ML estimates (not simulated directly)

Pt(111) on Al2SiO5(101) (andalusite structure) / ML-r2SCAN+rVV10 (remark: this method failed a lab check) / separation work 0.83 J/m^2
TiAl(101) on SnO(001) (litharge structure) / ML-r2SCAN+rVV10 (remark: this method failed a lab check) / separation work 1.09 J/m^2
SrO-terminated SrTiO3 (001) (cubic perovskite structure) with an Ir (001) overlayer / ML-r2SCAN+rVV10 (remark: this method failed a lab check) / separation work 1.24 J/m^2
La-terminated La2SiO5 (010) (X1 oxyorthosilicate structure) with a Na (110) overlayer / ML-r2SCAN+rVV10 (remark: this method failed a lab check) / separation work 0.57 J/m^2
CaWO4 (001) (scheelite structure) with a W (110) overlayer / ML-r2SCAN+rVV10 (remark: this method failed a lab check) / separation work 1.45 J/m^2
NiSi (111) (MnP structure) with a Cu (111) overlayer / ML-r2SCAN+rVV10 (remark: this method failed a lab check) / separation work 3.10 J/m^2
TiC (110) (rock salt structure) with a Rh (111) overlayer / ML-r2SCAN+rVV10 (remark: this method failed a lab check) / separation work 5.29 J/m^2
SrMoO4 (112) (scheelite structure) with a Pb (111) overlayer / ML-r2SCAN+rVV10 (remark: this method failed a lab check) / separation work 0.38 J/m^2
Pt(111) on Ta2C(0001) (anti-CdI2 structure) / ML-r2SCAN+rVV10 (remark: this method failed a lab check) / separation work 6.13 J/m^2
SnO2 (100) (rutile structure) with a Pt3Sn (111) overlayer / ML-r2SCAN+rVV10 (remark: this method failed a lab check) / separation work 1.18 J/m^2
Ir(111) on B-ended HfB2(0001) (aluminium diboride structure) / ML-r2SCAN+rVV10 (remark: this method failed a lab check) / separation work 4.85 J/m^2
LaOCl (001) (matlockite structure) with a Zn (0001) overlayer / ML-r2SCAN+rVV10 (remark: this method failed a lab check) / separation work 0.31 J/m^2
Ag(111) on LiCl(110) (rock salt structure) / ML-r2SCAN+rVV10 (remark: this method failed a lab check) / separation work 0.45 J/m^2
BaO (110) (rock salt structure) with a Sn (100) overlayer / ML-r2SCAN+rVV10 (remark: this method failed a lab check) / separation work 1.12 J/m^2
TiSi2 (001) (C54 structure) with a Cu (001) overlayer / ML-r2SCAN+rVV10 (remark: this method failed a lab check) / separation work 3.28 J/m^2
TiSi (210) (FeB structure) with a Ga (010) overlayer / ML-r2SCAN+rVV10 (remark: this method failed a lab check) / separation work 2.08 J/m^2
NbO (110) (niobium monoxide structure) with a Na (110) overlayer / ML-r2SCAN+rVV10 (remark: this method failed a lab check) / separation work 1.33 J/m^2
In2O3 (110) (bixbyite structure) with a CuZn (110) overlayer / ML-r2SCAN+rVV10 (remark: this method failed a lab check) / separation work 1.52 J/m^2
N-terminated Ta2N (0001) (ε-Fe2N structure) with a W (110) overlayer / ML-r2SCAN+rVV10 (remark: this method failed a lab check) / separation work 4.17 J/m^2
Li(110) on SnO2(101) (rutile structure) / ML-r2SCAN+rVV10 (remark: this method failed a lab check) / separation work 3.31 J/m^2
K(110) on Ta2O5(111) (B-type pentoxide structure) / ML-r2SCAN+rVV10 (remark: this method failed a lab check) / separation work 0.87 J/m^2
VSi2 (11−21) (C40 structure) with an Ir (111) overlayer / ML-r2SCAN+rVV10 (remark: this method failed a lab check) / separation work 4.80 J/m^2
Al3Sc(111) on N-ended TaN(10−12) (tungsten carbide structure) / ML-r2SCAN+rVV10 (remark: this method failed a lab check) / separation work 2.54 J/m^2
Ti2N (110) (anti-rutile structure) with a Ru (0001) overlayer / ML-r2SCAN+rVV10 (remark: this method failed a lab check) / separation work 4.14 J/m^2
KCl (001) (rock salt structure) with a Tl (0001) overlayer / ML-r2SCAN+rVV10 (remark: this method failed a lab check) / separation work 0.24 J/m^2
KBr (110) (rock salt structure) with a Pb (001) overlayer / ML-r2SCAN+rVV10 (remark: this method failed a lab check) / separation work 0.23 J/m^2
Mg-terminated KMgF3 (001) (cubic perovskite structure) with an Au (111) overlayer / ML-r2SCAN+rVV10 (remark: this method failed a lab check) / separation work 0.48 J/m^2
Pt(001) on YF3(001) (β-YF3 structure) / ML-r2SCAN+rVV10 (remark: this method failed a lab check) / separation work 0.71 J/m^2
Tl(0001) on NiGe(111) (MnP structure) / ML-r2SCAN+rVV10 (remark: this method failed a lab check) / separation work 1.30 J/m^2
La2SiO5 (100) (X1 oxyorthosilicate structure) with a Ru (0001) overlayer / ML-r2SCAN+rVV10 (remark: this method failed a lab check) / separation work 1.17 J/m^2
Pt-terminated PtCoO2 (0001) (delafossite structure) with a Cr (110) overlayer / ML-r2SCAN+rVV10 (remark: this method failed a lab check) / separation work 5.97 J/m^2
Ag(111) on SiO2(101) (α-cristobalite structure) / ML-r2SCAN+rVV10 (remark: this method failed a lab check) / separation work 0.30 J/m^2